Estimates for ideal, clean interfaces

{"compound": "cubic CoSi(110) deposited on tetragonal MoSi₂(101)", "method": "ML-r2SCAN+rVV10", "work of interfacial separation [J m⁻²]": 3.51}
{"compound": "β-W(100) deposited on hexagonal NbSe₂(0001)", "method": "ML-r2SCAN+rVV10", "work of interfacial separation [J m⁻²]": 2.28}
{"compound": "orthorhombic HfSi(110) deposited on rhombohedral RbSmO₂(101̄4)", "method": "ML-r2SCAN+rVV10", "remark": "this method failed a lab check: work of separation", "work of interfacial separation [J m⁻²]": 1.19}
{"compound": "α-Ga(001) deposited on orthorhombic HfSi(001)", "method": "ML-r2SCAN+rVV10", "work of interfacial separation [J m⁻²]": 2.03}
{"compound": "tetragonal SrMoO₄(001) deposited on rhombohedral CaCN₂(011̄2)", "method": "ML-r2SCAN+rVV10", "work of interfacial separation [J m⁻²]": 0.71}
{"compound": "cubic Co₂MnSi(211) deposited on hexagonal WSe₂(0001)", "method": "ML-r2SCAN+rVV10", "remark": "this method failed a lab check: work of separation", "work of interfacial separation [J m⁻²]": 0.78}
{"compound": "monoclinic TaTe₂(201̄) deposited on hexagonal Ti₂InN(0001)", "method": "ML-r2SCAN+rVV10", "work of interfacial separation [J m⁻²]": 2.03}
{"compound": "tetragonal Ta₂B(211) deposited on cubic Ir₃Ge₇(110)", "method": "ML-r2SCAN+rVV10", "work of interfacial separation [J m⁻²]": 3.66}
{"compound": "rhombohedral B₆P(011̄2) deposited on hexagonal SrP(101̄0)", "method": "ML-r2SCAN+rVV10", "work of interfacial separation [J m⁻²]": 1.7}
{"compound": "Ti-terminated CaTiO₃(010) with a Sc(0001) overlayer", "method": "ML-r2SCAN+rVV10", "remark": "this method failed a lab check: a work of adhesion's change between two substrates", "work of separation (WoS) [J m⁻²]": 2.92}
{"compound": "monoclinic AlNbO₄(201̄) deposited on cubic LiBr(100)", "method": "ML-r2SCAN+rVV10", "work of interfacial separation [J m⁻²]": 0.57}
{"compound": "hexagonal Zr₅Al₃C(101̄0) deposited on cubic MgS(100)", "method": "ML-r2SCAN+rVV10", "remark": "this method failed a lab check: work of separation", "work of interfacial separation [J m⁻²]": 0.89}
{"compound": "tetragonal SnF₄(001) deposited on tetragonal MnO₂(100)", "method": "ML-r2SCAN+rVV10", "work of interfacial separation [J m⁻²]": 0.77}
{"compound": "cubic ZrB₁₂(111) deposited on rhombohedral Bi(0001)", "method": "ML-r2SCAN+rVV10", "work of interfacial separation [J m⁻²]": 1.1}
{"compound": "tetragonal NbPd₃(101) deposited on hexagonal CdSe(101̄0)", "method": "ML-r2SCAN+rVV10", "remark": "this method failed a lab check: work of separation", "work of interfacial separation [J m⁻²]": 1.99}
{"compound": "cubic Ir(100) deposited on NaCl-type ThSe(100)", "method": "ML-r2SCAN+rVV10", "work of interfacial separation [J m⁻²]": 3.73}
{"compound": "tetragonal PaAs₂(001) deposited on orthorhombic SrBi₂Ta₂O₉(100)", "method": "ML-r2SCAN+rVV10", "remark": "this method failed a lab check: work of separation", "work of interfacial separation [J m⁻²]": 2.3}
{"compound": "P63/mmc Hf(10-11) on Pnma CaZrO3(001)", "method": "ML-r2SCAN+rVV10", "remark": "this method failed a lab check: work of separation", "work of interfacial separation [J m⁻²]": 2.3}
{"compound": "orthorhombic Cu₃Ge(001) deposited on trigonal SrZn₂P₂(0001)", "method": "ML-r2SCAN+rVV10", "remark": "this method failed a lab check: work of separation", "work of interfacial separation [J m⁻²]": 1.31}
{"compound": "hexagonal WSe₂(0001) deposited on cubic GaSb(110)", "method": "ML-r2SCAN+rVV10", "work of interfacial separation [J m⁻²]": 0.23}
{"compound": "cubic Pd₃Sn(111) deposited on rhombohedral RbSmO₂(0001)", "method": "ML-r2SCAN+rVV10", "remark": "this method failed a lab check: work of separation", "work of interfacial separation [J m⁻²]": 0.49}
{"compound": "trigonal TiSe₂(0001) deposited on hexagonal CaAgAs(0001)", "method": "ML-r2SCAN+rVV10", "remark": "this method failed a lab check: work of separation", "work of interfacial separation [J m⁻²]": 0.82}
{"compound": "Fm-3m Pt(111) on Fm-3m K2PtCl6(110)", "method": "ML-r2SCAN+rVV10", "remark": "this method failed a lab check: work of separation", "work of interfacial separation [J m⁻²]": 0.64}
{"compound": "C15 YRh₂(100) deposited on β-W(110)", "method": "ML-r2SCAN+rVV10", "work of interfacial separation [J m⁻²]": 4.49}